Task: estimate the ML-r2SCAN with HSE06 band edges result for Tl on ZnO(10-10) (remark: this method failed a lab check).
Answer: electron injection barrier 0.04 eV

Task: estimate the ML-r2SCAN+rVV10 with HSE06 band edges result for P63mc CdS(10-10) on P21/m Bi2In4S9(101).
Answer: ΔE_v (film relative to the substrate) -0.08 eV

Task: estimate the ML-r2SCAN with HSE06's shift result for a-SiYO$_{x}$ (Si:Y = 55:45) (remark: a learned potential made the glass; this method failed a lab check).
Answer: predicted Tauc-plot optical bandgap 6.37 eV

Task: estimate the ML-r2SCAN meta-GGA result for the (100) surface of Hf3Ge2SiO12 (C2/c).
Answer: specific surface energy 1.19 J/m²

Task: estimate the ML-r2SCAN+rVV10 result for the SnTeSe₄ homobilayer (remark: this method failed a lab check).
Answer: work of separation W_sep 0.271 J/m²

Task: estimate the ML-r2SCAN meta-GGA result for amorphous Zr-Ti-Ta (35 at.% Ti and 16 at.% Ta, balance Zr) (remark: a learned potential made the glass).
Answer: energy of formation ΔE_f 0.17 eV/atom

Task: estimate the ML-r2SCAN meta-GGA result for Y₆Pd₁₃Al₄ (Im-3m, #229).
Answer: G 49.0 GPa

Task: estimate the ML-DFT (PBEsol) result for TiNbRh₄ (P3, #143).
Answer: incompressibility 251 GPa

Task: estimate the ML-r2SCAN+rVV10 result for FrCdHg₂As₅ (P-1, #2) (T = 300 K).
Answer: k_L (no isotope scattering) 0.65 W/mK

Q: What does ML-r2SCAN+rVV10 give for K₂NaI₃ (P-42₁m, #113)?
A: The electron effective mass is 0.35 m₀.

Q: What does ML-r2SCAN meta-GGA give for a neutral missing sodium atom (VNa) in Na₂LaAlO₄ (P-3m1, #164) (μ_Na at the Na-rich limit)?
A: The E_f is 3.42 eV.

Q: What does ML-r2SCAN and r2SCAN+rVV10 give for Cs2ZnSnS4 (Fmm2)?
A: The high-frequency dielectric constant is 4.02.

Q: What does ML-r2SCAN meta-GGA give for amorphous B59Y25Sr16 oxide (remark: a learned potential made the glass)?
A: The ε_s is 9.3.

Task: estimate the ML-r2SCAN+U result for BaU₂Nb₂CuO₁₁ (P-1, #2).
Answer: predicted bandgap energy 0.79 eV

Task: estimate the ML-r2SCAN meta-GGA result for K₂LiScF₆ (Fm-3m, #225).
Answer: formation energy from the elements -3.61 eV/atom

Q: What does ML-r2SCAN+U give for Ca₆Mn₃V₂CrO₁₈ (P-1, #2)?
A: The predicted bandgap energy is 0.20 eV.

Q: What does ML-r2SCAN+U and HSE06 give for Ba₄MnSn₄As₄O₂₄ (I-4m2, #119)?
A: The high-frequency dielectric constant is 3.27.

Q: What does ML-r2SCAN meta-GGA give for Rb₂SbICl₅(001) surface (P4/mmm, #123)?
A: The specific surface energy is 0.09 J/m².

Task: estimate the ML-r2SCAN+rVV10 result for C₁₃H₂₂N₂O₂ (P-1, #2).
Answer: electron effective mass 7.0 m₀

Q: What does ML-r2SCAN on a learned potential's paths give for Fe migration by the vacancy mechanism in Fe5O6 (P1) (charge: 1, path: the easiest)?
A: The migration barrier is 0.92 eV.

Task: estimate the ML-r2SCAN+rVV10 result for CsTlC₂O₄(010) surface (Cm, #8).
Answer: E_vac − E_VBM 5.26 eV

Task: estimate the ML-r2SCAN+rVV10 result for 1L-α-In₂Se₃ (octahedral In down) supported on WSi₂ (110).
Answer: ideal work of separation (unrelaxed) 1.44 J/m²

Task: estimate the ML-r2SCAN meta-GGA result for the (01-18) surface of Hf2Ir3Ni4 (R-3).
Answer: work function φ 4.49 eV

Q: What does ML-r2SCAN with HSE06 band edges give for Mg on Sc's site in Sc2Se3 (C2/m) (remark: further charges may be stable)?
A: The ε(0/−1) − E_v is 0.00 eV.

Task: estimate the ML-r2SCAN meta-GGA result for Zr₃NbC₄ (R-3m, #166).
Answer: plasma frequency ω_p 4.25 eV

Q: What does ML-r2SCAN with HSE06 band edges give for the GaN (10-10)–MoPt₂Si₃ interface (remark: this method failed a lab check)?
A: The electron injection barrier is 0.76 eV.

Task: estimate the ML-r2SCAN+rVV10 result for amorphous Al53Si29In12W6 oxide (remark: a learned potential made the glass).
Answer: gravimetric density 3.64 g cm⁻³

Q: What does ML-r2SCAN+rVV10 give for amorphous lanthanum silicon boron tantalum oxide (La₀.₃₉Si₀.₂₈B₀.₁₇Ta₀.₁₆O₁.₈) (remark: a learned potential made the glass)?
A: The gravimetric density is 5.17 g cm⁻³.

Q: What does ML-r2SCAN meta-GGA give for SrRuGe₃ (I4mm, #107)?
A: The G is 35.7 GPa.

Task: estimate the ML-r2SCAN+rVV10 result for Ta(110) on SrMoO4(112) (scheelite structure) (remark: this method failed a lab check).
Answer: W_sep 1.90 J/m²

Q: What does ML-r2SCAN+rVV10 give for Cd₂AsBr (C2/m, #12)?
A: The G is 10.5 GPa.

Task: estimate the ML-r2SCAN with hybrid band edges result for amorphous Hf0.8Si0.2O2 on InGaAs2 (remark: a learned potential made the glass; this method failed a lab check).
Answer: CBO (insulator relative to the semiconductor) 3.19 eV